Estimated by a model fitted to DFT

{"formula": "LaPt2(111) on YMg(111)", "xc": "ML-predicted r²SCAN+rVV10", "W_sep [J/m²]": 3.14}